Compound & Space group & System & Method & Remark & Result \\
\hline
bilayer TcCl3 & - & - & ML-r²SCAN+rVV10 & this method failed a lab check & work of adhesion (W$_{ad}$) 0.226 J/m² \\
Mg$_{5}$Pd$_{2}$(100) & C2/c & - & ML-r2SCAN meta-GGA & - & specific surface energy 0.98 J/m² \\
Mn3AsSe8 & P3 & - & ML-r²SCAN+rVV10 & - & shear modulus 18.2 GPa \\
Ba$_{2}$Sr$_{6}$Au & Fm$\bar{3}$m & - & ML-r2SCAN meta-GGA & - & predicted bandgap 0.00 eV \\
monolayer α-In2Se3 (octahedral In down) on TiS2 & - & - & ML-r²SCAN+rVV10 with HSE06 band edges & this method failed a lab check & φ$_{Bn}$ 0.47 eV \\
Hg15SnTe8S8 & C2 & (20-3) surface & ML-r2SCAN meta-GGA & - & specific surface energy 0.16 J/m² \\
La$_{6}$SiP$_{2}$Se$_{3}$ & C2/m & - & ML-r²SCAN+rVV10 & - & bulk modulus K 73 GPa \\
WMnRa$_2$O$_6$ & Fm-3m & - & ML-r²SCAN+U & - & effective mass of electrons 1.85 m_0 \\
AgSn$_{2}$InSe$_{4}$ & I$\bar{4}$2m & selenium vacancy (V$_{\mathrm{Se}}$), growth conditions most conducive to defect formation & ML-r²SCAN+rVV10 with HSE06 band edges & further charges may be stable & formation energy with the Fermi level at midgap 1.46 eV \\
Tl$_{2}$SiSe$_{3}$ & P$\bar{1}$ & substitutional fluorine impurity at the selenium site (F$_{\mathrm{Se}}$), growth conditions most conducive to defect formation & ML-r²SCAN+rVV10 with HSE06 band edges & further charges may be stable & formation energy with the Fermi level at midgap 0.65 eV \\
KBiS$_{2}$(10$\bar{1}$4) covered by SiO$_{2}$(100) (P4$_{1}$2$_{1}$2) & - & - & ML-r²SCAN+rVV10 with HSE06 band edges & - & valence band discontinuity ΔE$_{v}$ (positive if higher in SiO$_{2}$) -2.71 eV \\
RuRhPt6 & P4/mmm & (001) surface & ML-RPBE & - & OH adsorption energy (RPBE) 0.56 eV \\
RbTeF$_{6}$ & R$\bar{3}$m & - & ML-r²SCAN+U & without LO-TO splitting & ω$_{max}$(Γ) 572 cm^-1 \\
Sr$_{3}$WN$_{4}$ & Pmn2$_{1}$ & substitutional potassium impurity at the strontium site (K$_{\mathrm{Sr}}$), growth conditions most conducive to defect formation & ML-r²SCAN with HSE06 band edges & further charges may be stable & formation energy with the Fermi level at midgap 1.02 eV \\
KNa$_{4}$PrEr$_{3}$TaO$_{11}$ & Pm & - & ML-r2SCAN meta-GGA & - & bulk modulus K 99 GPa \\
AgAl$_{2}$Te$_{3}$I & Cm & - & ML-r²SCAN+rVV10 & - & formation energy from the elements -0.47 eV per atom \\